Surrogate-model predictions

When V(110) on TiAl-ended Ti3AlN(111) (antiperovskite structure) is calculated with ML-predicted r2SCAN+rVV10 (remark: this method has passed no lab check, and failed one on pairs that react), the interface separation energy is 4.9 J m⁻². When P-421m BaSe3(100) on R-3m BaTiF6(10-10) is calculated with ML-predicted r2SCAN+rVV10, the work of separation per unit area is 0.4 J m⁻². We ran ML-predicted r2SCAN+rVV10 on Ag(110)/ZrGe2(021) and found that its work of separation per unit area is 1.8 J m⁻². We ran ML-predicted r2SCAN+rVV10 on InF3(0001)/Be2C(111) and found that its work of separation per unit area is 2.1 J m⁻². We ran ML-predicted r2SCAN+rVV10 on HfB2(11-20)/Mo2B(001) and found that its work of separation per unit area is 4.9 J m⁻². When R-3m Bi(01-12) on P213 RuSi(100) is calculated with ML-predicted r2SCAN+rVV10 (remark: this method failed a lab check: work of separation), the work of separation per unit area is 1.9 J m⁻². We ran ML-predicted r2SCAN+rVV10 on Gd2BiO2(001)/Ba2NF(10-14) (remark: this method failed a lab check: work of separation) and found that its work of separation per unit area is 1.8 J m⁻². We ran ML-predicted r2SCAN+rVV10 on La(111) on top of SiC(110) (zinc blende type) (remark: this method failed its lab check) and found that its interface separation energy is 2.9 J m⁻². We ran ML-predicted r2SCAN+rVV10 on ThNi2(10-10)/La2O2Te(102) (remark: this method failed a lab check: work of separation) and found that its work of separation per unit area is 1.2 J m⁻². When R-3m CdCN2(01-12) on Fm-3m LiBr(100) is calculated with ML-predicted r2SCAN+rVV10, the work of separation per unit area is 0.4 J m⁻². We ran ML-predicted r2SCAN+rVV10 on La2BiO2(101)/NaCl(100) (remark: this method failed a lab check: work of separation) and found that its work of separation per unit area is 0.5 J m⁻². We ran ML-predicted r2SCAN+rVV10 on NbC(100)/Ga3PO7(11-20) (remark: this method failed a lab check: work of separation) and found that its work of separation per unit area is 1.6 J m⁻². When Ba4As2O(001)/K2SnCl6(100) is calculated with ML-predicted r2SCAN+rVV10, the work of separation per unit area is 0.4 J m⁻². We ran ML-predicted r2SCAN+rVV10 on Fm-3m LaBi(100) on P63/mmc BaNiO3(10-10) (remark: this method failed a lab check: work of separation) and found that its work of separation per unit area is 1.3 J m⁻². We ran ML-predicted r2SCAN+rVV10 on Ta4N5(100)/Ti(10-10) and found that its work of separation per unit area is 4.7 J m⁻². When Ti(0001)/CaPtF6(11-20) is calculated with ML-predicted r2SCAN+rVV10 (remark: this method failed a lab check: work of separation), the work of separation per unit area is 6.8 J m⁻².